Machine-learning estimates, not calculations

1. monoclinic HfO2, substitutional C on the O site as a nearest neighbour of the K interstitial: ML-predicted HSE06 binding energy for E_F pinned at the host's own trapped hole's level -0.98 eV
2. θ-Al2O3 in C2/m, Al_O-Na_Al complex: ML-HSE06 E_B (neutral) 7.75 eV
3. 4H-SiC, Se on Si's site next to Zn on Si's site: ML-HSE06 pair binding energy at total charge +1 1.18 eV
4. diamond cubic Si in Fd-3m, interstitial C next to interstitial vanadium (V, which isn't a vacancy): ML-hybrid DFT (HSE06) E$_b$ (C$_{i}$ (q = 0) + vanadium$_{i}$ (q = +1) -> (C$_{i}$–vanadium$_{i}$) (q = +1), positive = bound) 2.08 eV